Surrogate-model predictions

We ran ML-predicted HSE06 on S_F–V_F pair [0] in CaF2 (fluorite-type) and found that its activation energy for migration is 1.8 eV. We ran ML-estimated HSE06 on a complex of C replacing an As atom and Ge replacing a Ga atom in zinc-blende GaAs (space group F-43m) and found that its binding energy of the neutral pair is 1.69 eV. When Si-site Lu with an adjacent Si vacancy carrying total charge 0 in SiC (space group P63mc) (4H) is calculated with ML-estimated r2SCAN, the rate-limiting migration barrier is 5.37 eV. When a nearest-neighbor pair of W on the Ga site and a Hf atom occupying an In site in InGaZnO4 (space group P2/m) (an ordered alloy) is calculated with ML-HSE06, the association energy for Hf_In(+1) + W_Ga(+2) → Hf_In–W_Ga(+3) is -0.4 eV. When the nearest-neighbour configuration of substitutional Nb on the Y site and a single Zn atom replacing Y in cubic Y2O3 (space group Ia-3) is calculated with ML-HSE06 (remark: shallow levels aren't counted), the transition level above valence band (+1/0) is 3.84 eV. We ran ML-HSE06 on the C_Zr substitutional defect directly beside the K-on-Zr substitution in monoclinic ZrO2 and found that its Fermi-level-dependent binding energy at the host's own trapped hole's level is 1.03 eV. We ran ML-HSE06 on substitutional Li on the Hf site next to Sc on the Hf sublattice in m-HfO2 and found that its binding energy (positive if they attract) (Li_Hf(-3) + Sc_Hf(-1) → Li_Hf–Sc_Hf(-4)) is -0.53 eV. When As occupying one O site as a nearest neighbour of N substituting for O in zincite (ZnO) is calculated with ML-HSE06 (remark: shallow levels aren't counted), the transition level above valence band (-1/-2) is 2.35 eV. We ran ML-estimated HSE06 on the Bi-on-C substitution as a nearest neighbour of the Pd_C substitutional defect in C (space group Fd-3m) and found that its binding energy associated with Bi_C(+1) + Pd_C(0) → Bi_C–Pd_C(+1) is 1.61 eV. We ran surrogate HSE06 on a complex of a substitutional Te dopant and a substitutional vanadium dopant in diamond-cubic Ge and found that its binding energy for Fermi level at the valence band maximum (energy released on pairing) is 0.38 eV. When a complex of Si on the Sc sublattice and Be at a site normally held by Sc at nearest-neighbour separation in cubic Sc2O3 (space group Ia-3) is calculated with estimated HSE06, the binding energy (positive if they attract) (between neutral defects) is 4.84 eV. When C on Ge's site next to P on Ge's site in zinc-blende SiGe (space group F-43m) (an ordered alloy) is calculated with surrogate HSE06, the binding energy (Fermi level at mid-gap) is -0.13 eV. We ran surrogate r2SCAN on the interstitial Te atom [+2] in SrTiO3 (tetragonal) and found that its migration barrier is 1.15 eV. We ran surrogate r2SCAN on Ni migration by the vacancy mechanism in TiC (space group Fm-3m) (rock-salt, on C's site, paired with a vacancy of C) and found that its kinetic barrier to long-range diffusion is 4.49 eV. We ran ML-predicted HSE06 on iron replacing a titanium atom next to niobium on the titanium site in rutile TiO2 (remark: shallow levels aren't counted) and found that its 0/-1 charge-state transition energy above the VBM is 3.01 eV. When Ta migration by the interstitial mechanism in HfSiO4 (space group I41/amd) (zircon-type, charge +3) is calculated with ML-estimated HSE06, the kinetic barrier to long-range diffusion is 0.66 eV. When Ga on Mg's site next to interstitial Cu in rock-salt MgO is calculated with surrogate HSE06, the charge-conserving binding energy for Ga_Mg(-1) + Cu_i(+1) → Ga_Mg–Cu_i(0) is 1.26 eV. We ran estimated r2SCAN on Fe interstitial in charge state +1 in GeO2 (rutile) and found that its energy barrier for diffusion (excluding formation) is 0.43 eV. When substitutional As on the O site directly beside the Cu_In substitutional defect in bixbyite In2O3 (space group Ia-3) is calculated with ML-estimated HSE06, the association energy for As_O(+5) + Cu_In(-1) → As_O–Cu_In(+4) is 3.93 eV. When substitutional Zr on the Zn site in the first coordination shell of N at an interstitial site in sphalerite (ZnS) is calculated with ML-HSE06, the charge-neutral pair binding energy is 2.12 eV. We ran ML-estimated HSE06 on the As_O-S_O complex in α-Al2O3 (space group R-3c) (remark: shallow levels aren't counted) and found that its +5/+3 ionization level above the VBM is 0.74 eV. We ran estimated HSE06 on the S_O-F_i pair in Hf0.5Zr0.5O2 in hafnia's polar orthorhombic form, with Hf and Zr in alternate (001) planes (remark: shallow levels aren't counted) and found that its CBM-referenced depth of ε(+3/+1) is 3.82 eV. When the C_Ga-Ti_Ga pair in wurtzite GaN (space group P63mc) is calculated with estimated HSE06, the pair binding energy (C_Ga(+1) + Ti_Ga(+1) → C_Ga–Ti_Ga(+2)) is 0 eV. We ran ML-predicted HSE06 on a complex of a single P atom replacing N and Hf at a site normally held by Si at nearest-neighbour separation in orthorhombic Si2N2O and found that its fixed-charge binding energy for Hf_Si(0) + P_N(0) → Hf_Si–P_N(0) is -0.02 eV.